Machine-learning estimates, not calculations

Calculations on the gold(001)/TiSi-terminated pentatitanium trisilicide (10−11) (Mn5Si3 type) interface with ML-estimated r²SCAN+rVV10 (remark: this method has passed no lab check, and failed one on pairs that react) yield an interfacial work of separation of 3.2 J m-2.
Calculations on holmium monosulfide (100) (Fm-3m) grown on bismuth indate (100) (Pna21) with ML-estimated r²SCAN+rVV10 (remark: this method failed a lab check: work of separation) yield an interfacial work of separation of 2 J m-2.
Calculations on pentamolybdenum trisilicide (101) (I4/mcm) grown on ZnPtF6(01-12) (R-3) with ML-estimated r²SCAN+rVV10 (remark: this method failed a lab check: work of separation) yield an interfacial work of separation of 3.1 J m-2.
With ML-estimated r²SCAN+rVV10, we obtain for niobium pentoxide (100) (C2/c) grown on Ba5Ta4O15(0001) (P-3m1) an interfacial work of separation of 0.6 J m-2.
Calculations on PtIn2(111) (Fm-3m) grown on silver chloride (100) (Fm-3m) with ML-estimated r²SCAN+rVV10 (remark: this method failed a lab check: work of separation) yield an interfacial work of separation of 0.9 J m-2.
With ML-estimated r²SCAN+rVV10, we obtain for strontium zirconate (001) (Pnma) grown on lanthanum oxyfluoride (100) (P4/nmm) an interfacial work of separation of 1.4 J m-2.
Calculations on P63/mcm Nb5N6(0001) on P63/mmc Zr3Al3C5(0001) with ML-estimated r²SCAN+rVV10 yield an interfacial work of separation of 2.4 J m-2.
With ML-estimated r²SCAN+rVV10, we obtain for niobium disilicide (10-11) (P6222) grown on indium tantalate (010) (P2/c) (remark: this method failed a lab check: work of separation) an interfacial work of separation of 1.8 J m-2.
With ML-estimated r²SCAN+rVV10, we obtain for radium fluoride (111) (Fm-3m) grown on sodium iodide (100) (Fm-3m) an interfacial work of separation of 0.5 J m-2.
With ML-estimated r²SCAN+rVV10, we obtain for zinc metatitanate (0001) (R-3) grown on molybdenum disulfide (0001) (R3m) an interfacial work of separation of 0.6 J m-2.
With ML-estimated r²SCAN+rVV10, we obtain for P63mc AlN(11-20) on Pmc21 ScAlN2(010) [wurtzite (10-10)] an interfacial work of separation of 1.7 J m-2.
With ML-estimated r²SCAN+rVV10, we obtain for TmMg(100) (Pm-3m) grown on zirconia(110) (Fm-3m) (remark: this method failed a lab check: work of separation) an interfacial work of separation of 2.1 J m-2.
With ML-estimated r²SCAN+rVV10, we obtain for Ni3Sn4(100) (C2/m) grown on BaPd(111) (Cmcm) an interfacial work of separation of 2.1 J m-2.
With ML-estimated r²SCAN+rVV10, we obtain for calcium telluride (100) (Fm-3m) grown on potassium chloride (110) (Fm-3m) an interfacial work of separation of 0.3 J m-2.
With ML-estimated r²SCAN+rVV10, we obtain for Pm-3m TiTc(100) on P63/mmc Mo2GaC(0001) an interfacial work of separation of 5.7 J m-2.
With ML-estimated r²SCAN+rVV10, we obtain for nickel(II) sulfide (11-20) (R3m) grown on Zr2InN(0001) (P63/mmc) an interfacial work of separation of 4.1 J m-2.